Crystal & Symmetry & System & Functional & Remark & Result \\
\hline
LaMg$_3$N$_3$ & P$\bar{6}$m2, hexagonal & $\mathrm{C_{N}}$, under the most favorable growth conditions for the defect & ML-r2SCAN with HSE06 band edges & further charges may be stable & ΔH$_f$ (E$_F$ = E$_{VBM}$ + E$_g$/2) 2.17 eV \\
Zn4Te3Se & P-43m & Bi on Te's site & an ML model of the study of a defect (r2SCAN+rVV10, against HSE06's band edges) & further charges may be stable & defect formation enthalpy at mid-gap E$_F$ under the growth conditions most favourable to the defect 0.97 eV \\